Estimated by a model fitted to DFT

zinc-blende GaAs, nearest-neighbour pair of an extra F atom between lattice sites and C substituting for As
functional: estimated HSE06
binding energy (positive if they attract) (C_As(-1) + F_i(-1) → C_As–F_i(-2)): -0.27 eV

wurtzite AlN, Mn replacing an Al atom beside an As_N substitution
functional: surrogate HSE06
complex binding energy for total charge -1: 0.32 eV

C-type Y2O3, complex of the C_O substitutional defect and W occupying one Y site at nearest-neighbour separation
functional: estimated HSE06
energy lowering upon pairing, C_O(+2) + W_Y(+1) → C_O–W_Y(+3): 1.66 eV

cuprite Cu2O, Si-on-Cu substitution as a nearest neighbour of N on the O sublattice
functional: ML-estimated HSE06
fixed-charge binding energy (q = +1): 0.63 eV

zinc-blende GaP, extra O atom between lattice sites with Be at a site normally held by Ga as its nearest neighbour
functional: estimated HSE06
association energy for Be_Ga(-1) + O_i(0) → Be_Ga–O_i(-1): 0.38 eV

monoclinic HfO2, Be on Hf's site next to interstitial Na
functional: ML-HSE06
stabilization energy of the pair in Be_Hf(0) + Na_i(+1) → Be_Hf–Na_i(+1): 1.25 eV

sinoite (Si2N2O), B_Si-Mg_Si pair
functional: ML-HSE06
charge-neutral pair binding energy: 1.44 eV

MgO [Fm-3m], nearest-neighbor pair of I on the O site and Hf on the Mg site
functional: ML-predicted HSE06
binding energy, neutral complex from neutral partners: 1.19 eV

bixbyite Sc2O3, nearest-neighbor pair of interstitial Cu and Be on the Sc site
functional: ML-predicted HSE06
fixed-charge binding energy (q = 0): 1.26 eV

zinc-blende AlAs, single Hf atom replacing Al immediately neighbouring Ga at a site normally held by Al
functional: surrogate HSE06
binding energy of the neutral pair: 0.03 eV

wurtzite ZnO, P atom occupying an O site beside Cu on the Zn site
functional: ML-HSE06
Fermi-level-dependent binding energy at the conduction band's bottom: 0.62 eV

wurtzite GaN, Mn interstitial with interstitial K as its nearest neighbour
functional: surrogate HSE06
binding energy for all-neutral constituents: 0.26 eV